Estimated by a model fitted to DFT

tetragonal Sn (100) on top of NaCl-type InTe (110) by ML-r2SCAN+rVV10 -> separation work 0.72 J m⁻²
tetragonal TiSb2 (110) on top of rhombohedral As (0001) by ML-r2SCAN+rVV10 -> separation work 0.79 J m⁻²
bct In (001) on top of cubic ZnTe (110) by ML-r2SCAN+rVV10 (remark: this method failed a lab check: work of separation) -> separation work 0.48 J m⁻²
Fm-3m Pt(100) on P42/mnm CoF2(101) by ML-r2SCAN+rVV10 (remark: this method failed a lab check: work of separation) -> separation work 0.86 J m⁻²